Estimates, from a fitted model

For each compound: ML-estimated direct band gap [eV]; ML-estimated total thermal conductivity [W/(m K)]; ML-estimated volume per atom [Å³]; ML-estimated bandgap [electronvolts]; ML-estimated Debye θ [K]
Na$_2$HfSi$_2$S$_7$: 3.24 1.1 22.8 2.8 251
TbSI: 3.49 1.6 32.8 3.4 168
Ag$_3$SbSe$_3$ [#161]: 1.47 0.27 24.0 1.6 115
CdWS$_4$: 2.41 2.0 23.5 2.2 189
P2S2.96Te0.04: 2.99 2.1 23.4 2.9 221
Rb6Sn10S3O10: 2.31 1.5 23.9 2.2 192
SbCu2Se2: 0.78 1.7 21.0 0.80 211
ZnAl0.22Sc1.78O4: 5.48 7.2 11.71 5.3 604